Estimated by a model fitted to DFT

| Compound | Space group | Case | Theory | Result |
|---|---|---|---|---|
| monoclinic zirconia | - | oxygen divacancy (Va(O)–Va(O)) | surrogate HSE06 | binding energy (positive if they attract) (between neutral defects) 0.12 eV |
| ZnO (zinc oxide) | - | copper–copper complex (Cu(Zn)–Cu(i)) | estimated HSE06 | binding energy (positive if they attract) (Cu_Zn(0) + Cu_i(+1) → Cu_Zn–Cu_i(+1)) 0.41 eV |
| monoclinic hafnium oxide | - | molybdenum–tungsten complex (Mo(Hf)–W(Hf)) | estimated HSE06 | binding energy (positive if they attract) (Fermi level at the conduction band's bottom) -0.42 eV |
| α-quartz GeO2 | P3121 | Mg on Ge's site next to interstitial Cl | ML-predicted HSE06 | binding energy (positive if they attract) (Mg_Ge(-2) + Cl_i(+1) → Mg_Ge–Cl_i(-1)) 2.94 eV |
| zinc-blende GaAs | F-43m | Ca on Ga's site next to interstitial Li | surrogate HSE06 | binding energy (positive if they attract) (Fermi level at the valence band's top) 0.43 eV |
| 2H-tungsten disulfide | P6_3/mmc | iron–tantalum complex (Fe(W)–Ta(W)) | ML-predicted HSE06 | binding energy (positive if they attract) (Fe_W(-2) + Ta_W(-1) → Fe_W–Ta_W(-3)) -1.1 eV |
| alpha-alumina | R-3c | oxygen–iron complex (O(Al)–Fe(i)) | ML-predicted HSE06 | binding energy (positive if they attract) (Fermi level at the valence band's top) -1.3 eV |
| diamond cubic Si | Fd-3m | Al on Si's site next to F on Si's site | ML-predicted HSE06 | binding energy (positive if they attract) (Fermi level at the conduction band's bottom) 1.31 eV |
| GaN (gallium nitride) | - | carbon–lanthanum complex (C(Ga)–La(Ga)) | ML-predicted HSE06 | binding energy (positive if they attract) (C_Ga(+1) + La_Ga(0) + e⁻ → C_Ga–La_Ga(0)) 1.04 eV |
| rutile SnO2 | P42/mnm | Cl on O's site next to F on O's site | ML-HSE06 | binding energy (positive if they attract) (Fermi level at the conduction band's bottom) -0.19 eV |
| zinc-blende Si0.5Ge0.5 | - | calcium–sodium complex (Ca(Ge)–Na(i)), ordered arrangement of the alloy atoms | estimated HSE06 | binding energy (positive if they attract) (Fermi level at mid-gap) 0.96 eV |
| ordered Hf0.5Zr0.5O2 | Pc | magnesium–antimony complex (Mg(Hf)–Sb(Zr)), ordered arrangement of the alloy atoms | ML-HSE06 | binding energy (positive if they attract) (Mg_Hf(-2) + Sb_Zr(+1) → Mg_Hf–Sb_Zr(-1)) 0.52 eV |